Read every value below as a machine-learned estimate of what the stated method would give, not as a calculation or measurement. Some random noise has been added.

For an interface between amorphous Al0.5Ca0.5O0.91N0.23 and Si3Ge(001) containing Ga occupying one Si site (remark: an idealized interface; a learned potential made the glass), estimated r2SCAN gives the segregation energy (energy change on moving the dopant from inside the semiconductor to its most stable interface site) as -0.2 eV.
Estimated r2SCAN puts the relaxed separation work for the Nb(110)/rock salt-type MgO(001) interface with 0.22 ML of S (remark: not checked against measurements) at about 0.20 J/m2.
What does estimated r2SCAN+rVV10 give for the impurity-modified work of separation of the Pb(111)/rock salt-type MgO(110) junction incorporating N at a dose of 8.0e14 cm^-2 (remark: this method failed a lab check: a work of adhesion's change between two substrates)? 0.33 J/m2.
The interfacial work of separation for the Sn(100)/Co-ended FeSi-type CoSi(111) junction incorporating Ti impurities at 8.3e14 cm⁻² (remark: this method has passed no lab check, and failed one on pairs that react), according to estimated r2SCAN+rVV10, is 2.8 J/m2.
The estimated r2SCAN value of the interfacial dopant segregation energy for one Cu atom in an interstitial position at the junction of Sn and Si(110) (remark: an idealized interface) is -0.8 eV.
We consider Ca substituting for Si directly beside a single Na interstitial in Si, for which the estimated HSE06 binding energy (drop in energy from two distant neutral defects to one neutral pair) is 2.2 eV.
System: Sb at a site normally held by O with a single Cl interstitial as its nearest neighbour in hexagonal La2O3 (remark: all defects neutral); functional: estimated HSE06; pairwise binding energy: 0.38 eV.
The value we adopt for the estimated HSE06 defect-defect binding energy of one Nb atom in an interstitial position in the first coordination shell of the H_Ge substitutional defect in Ge (remark: all defects neutral) is 1.96 eV.
Estimated relaxed work of separation (impurity left on the energetically preferred surface) for the Ag(111)/N-ended Ta2N(11-21) (ε-Fe2N structure) junction incorporating H at an areal density of 8.8 nm^-2 (remark: this method has passed no lab check, and failed one on pairs that react) (estimated r2SCAN+rVV10): 1.3 J/m².
